melt-quenched amorphous GeO2–ZnO–WO3 (53 mol% GeO2, 27 mol% ZnO, 20 mol% WO3)
functional: ML-r2SCAN+rVV10
remark: a learned potential made the glass
gravimetric density: 4.87 g/cm3

Al8Ga8Sb2As7P7 (space group Pmn21)
functional: ML-r2SCAN
bulk elastic modulus: 77 GPa

melt-quenched amorphous Si0.72La0.28O1.15N0.47
functional: ML-r2SCAN with HSE06's shift
remark: a learned potential made the glass; this method failed a lab check
predicted Tauc band gap: 4.97 eV

NbRe/a-HfO2
functional: ML-r2SCAN
remark: a learned potential made the glass
unrelaxed work of separation: 3.08 J/m²

melt-quenched amorphous SiO2–Al2O3–TiO2 (61.1 mol% SiO2, 27.4 mol% Al2O3, 11.5 mol% TiO2)
functional: ML-r2SCAN+rVV10
remark: a learned potential made the glass
formation energy: -3.06 eV per atom

β-Ga2O3(001) covered by Pt3Si
functional: ML-r2SCAN
interface energy E_int: 1.12 J/m²

Nb (space group Im-3m), dilute Fe solute
functional: ML-r2SCAN
enthalpy of dissolution of the solute from its elemental form: 0.38 eV

ruthenium containing dissolved bromine at 650 kelvin
functional: ML-r2SCAN
ΔG_seg at grain boundaries: -1.57 eV